# Predictions of a model fitted to DFT

At the ML-HSE06 level, AgGaRu2O6 (C2/c) shows an estimated band-gap energy of 1.68 eV. At the ML-r2SCAN level, a (120)-oriented surface of orthorhombic ScZnO2F (Pnma, #62) shows a surface energy per unit area of 0.96 J m-2. According to ML-r²SCAN+rVV10, amorphous W21As28Te51 (remark: a learned potential made the glass) has a Young's modulus of elasticity of 30.2 GPa. According to ML-HSE06, a (100)-oriented surface of zircon-type GdVO4 (from the bulk band edges) has an ionization energy of 8.71 eV. According to ML-r2SCAN, tetragonal BaEuCu2Se2F2 (P4mm, #99) has an enthalpy of formation of -2.23 eV atom⁻¹. According to ML-r2SCAN, tetragonal La4SnBi2 (I-42d, #122) has an enthalpy of formation of -1.08 eV atom⁻¹. At the ML-r²SCAN+rVV10 level, tetragonal SrTb2Al2CoSe8 (P-42c, #112) (calculated at 300 K) shows a κL (isotopically pure) of 0.94 W/m·K. At the ML-r²SCAN+rVV10 level, the Mo (110)–Mo2N (101) interface (remark: this method failed a lab check) shows an ideal work of separation of 4.63 J m-2.